Rough figures, taken from calculations and perturbed at random.

Evaluating the CBO (HfSSe − MoS2) for a bilayer with HfSSe on top of MoS2 with approximate r²SCAN+rVV10 with HSE06 band edges gives about -0.32 eV.
Going by approximate r²SCAN+rVV10 with HSE06 band edges, the CBO (MoTeS − MoSi2N4) for a bilayer with MoTeS on top of MoSi2N4 should be -1.3 eV.
Note on the interface of Al0.75Ga0.25As0.5625Sb0.4375 with InP0.8125As0.1875 on InP(001): CBO (InAs0.1875P0.8125 − Al0.75Ga0.25As0.5625Sb0.4375) with approximate HSE06 with spin–orbit coupling is about -0.9 eV.
Within approximate r²SCAN with HSE06 band edges, the Schottky barrier Φn for the ZnO(10-10)/Pd2B interface (remark: this method failed its lab check) comes to about 0.97 eV.
[approximate r2SCAN] The segregation energy at the most favourable site for the Pt(Si) alloy at 450 K is about -1.56 eV.
With exchange and correlation described by approximate r2SCAN, the solute-vacancy binding energy (positive = attractive) for Zn migration by the vacancy mechanism in Ru (P63/mmc, hcp, on Ru's site, paired with a vacancy of Ru) is 0.3 eV.
Entry for Cl as an interstitial at the interface of In0.25Ga0.75N on GaN(0001) (2.85×10¹⁴ per cm²): approximate r2SCAN segregation energy E_seg from the GaN interior = -1.2 eV.
In the case of a complex of Ga-site Li and Ga-site Ti (Li(Ga)–Ti(Ga)) in monoclinic Ga2O3, the pair binding energy ((Li(Ga)-Ti(Ga))^{×} formed from Li(Ga)′ + Ti(Ga)^{•}, isolated defects minus complex) from approximate PBE0 is about 1.28 eV.
Our approximate r2SCAN estimate of the metastable transition level ε(0/-) measured from the VBM for Ge on Y's site next to N on O's site in cubic Y2O3 (Ia-3) is 3.4 eV.
For a complex of Al-site Li and Al-site Li (Li(Al)–Li(Al)) in w-AlN (remark: the host may rearrange around Li_Al–Li_Al(0); Li_Al–Li_Al can rearrange into a lower defect), the approximate HSE06 transition level ε(0/-) measured from the VBM is about 1.57 eV.
According to approximate HSE06 with spin–orbit coupling, the CBO (Al0.25Ga0.75Sb − Al0.875Ga0.125Sb) for Al0.875Ga0.125Sb/Al0.25Ga0.75Sb on GaSb(001) equals about -0.09 eV.
Based on approximate r²SCAN+rVV10 with HSE06 band edges, the CBO (NaHoS2 − PbZrO3) for R-3m NaHoS2(10-14)/Pbam PbZrO3(100) (remark: 4f levels left out) is estimated at -0.44 eV.
